Machine-learning estimates, not calculations

{"compound": "2H-AlN", "system": "Fe_Al substitutional defect immediately neighbouring the Ti-on-Al substitution", "method": "ML-estimated HSE06", "remark": "shallow levels aren't counted", "energy of the 0/-1 transition above the valence band top [eV]": 4.06}
{"compound": "4H-SiC", "system": "Al on C's site next to interstitial Cr", "method": "ML-HSE06", "binding energy with pair and constituents neutral [eV]": 2.32}